Values estimated by a neural network for real and hypothetical materials (not simulated directly):

ML-r²SCAN with HSE06 band edges run on ReB2 on F-terminated diamond(110) (remark: this method failed a lab check) finished: Schottky barrier to the conduction band = 0.9 eV